1. Ba₆Nb₂S₁₁ (P1): ML-r²SCAN+rVV10 shear modulus G 18 GPa
2. Sr₂Pd₅Sn₅ (Amm2): ML-r²SCAN shear modulus G 30 GPa